GdPSe3S in #2 was studied in ML-r2SCAN+rVV10, where its hole mass equals 1.51 mₑ.

Cs2K2OsPdBr10 in #2 was studied in ML-r2SCAN+rVV10, where its hole mass equals 6.8 mₑ.

Within ML-r2SCAN+rVV10, MgAl4Se7 in #164 is found to have a hole mass of 1.69 mₑ.

Within ML-r2SCAN+rVV10, (NH4)2C6O8N6 in #12 is found to have a hole mass of 3.6 mₑ.

BaZn2N2 in #12 was studied in ML-r2SCAN, where its hole mass equals 0.85 mₑ.

Within ML-r2SCAN, pyrochlore Y2Pt2O7 is found to have a hole mass of 1.76 mₑ.

HfMoO5 in #129 was studied in ML-r2SCAN+rVV10, where its hole mass equals 2.30 mₑ.

Within ML-r2SCAN+rVV10, Tl2MnZr2S6 in #4 is found to have a hole mass of 2.04 mₑ.

sodium triniobate (NaNb3O8) in #6 was studied in ML-r2SCAN, where its hole mass equals 4.4 mₑ.

Within ML-r2SCAN+rVV10, InGeSe in R-3m is found to have a hole mass of 0.268 mₑ.

Within ML-r2SCAN+rVV10, K2Rb2HgSb2 in #166 is found to have a hole mass of 2.18 mₑ.

RbCu2Br2Cl in #63 was studied in ML-r2SCAN+rVV10, where its hole mass equals 4.6 mₑ.

Within ML-r2SCAN+U, Na3GaCr2O6 in C2/m is found to have a hole mass of 7.1 mₑ.

NaLuSe2 in R-3m was studied in ML-r2SCAN+rVV10, where its hole mass equals 0.72 mₑ.

In4As2Se3 in #44 was studied in ML-r2SCAN+rVV10, where its hole mass equals 0.62 mₑ.

PdAl2S4 in #82 was studied in ML-r2SCAN, averaged at 300 K, over all directions, where its average hole effective mass equals 2.89 mₑ.

Within ML-r2SCAN+rVV10, CaMnS2 in Pnma is found to have a hole mass of 2.24 mₑ.

Within ML-r2SCAN+rVV10, SbSe2 in Cm is found to have a hole mass of 0.46 mₑ.

Within ML-r2SCAN+rVV10, Cs2MnSe2 in #49 is found to have a hole mass of 7.1 mₑ.

Within ML-r2SCAN+rVV10, AgSbO(SO3)2 in #63 is found to have a hole mass of 4.0 mₑ.

Within ML-r2SCAN+rVV10, C8H8F2O6 in #14 is found to have a hole mass of 8.3 mₑ.

RbZrPS5 in #12 was studied in ML-r2SCAN+rVV10, where its hole mass equals 2.59 mₑ.

Within ML-r2SCAN+rVV10, CsTlBr3 in #225 is found to have a hole mass of 0.45 mₑ.

Within ML-r2SCAN, Cd2Sb3Cl in #15 is found to have a hole mass of 0.55 mₑ.